Machine-learning estimates, not calculations

* film of NbC(100) on SrHCl(001): surrogate r²SCAN+rVV10 (remark: this method failed a lab check: work of separation) work of separation 0.34 J m⁻²
* film of YRh2(100) on HfO2(010) (Pbca): surrogate r²SCAN+rVV10 (remark: this method failed a lab check: work of separation) work of separation 2.31 J m⁻²
* Pm-3m TmTl(110) on Pna21 CdP2(110): surrogate r²SCAN+rVV10 (remark: this method failed a lab check: work of separation) work of separation 1.55 J m⁻²
* film of ScAl3(111) on Ca3VN3(010): surrogate r²SCAN+rVV10 (remark: this method failed a lab check: work of separation) work of separation 1.34 J m⁻²
* film of Cd(10-10) on HfGe2(010): surrogate r²SCAN+rVV10 work of separation 1.79 J m⁻²
* Cmcm TaB(001) on C2/m Zn2V2O7(021): surrogate r²SCAN+rVV10 (remark: this method failed a lab check: work of separation) work of separation 2.86 J m⁻²
* film of Cu(100) on Ta3B2(100): surrogate r²SCAN+rVV10 work of separation 3.84 J m⁻²
* film of HfN(100) on CuNbO3(021): surrogate r²SCAN+rVV10 (remark: this method failed a lab check: work of separation) work of separation 2.07 J m⁻²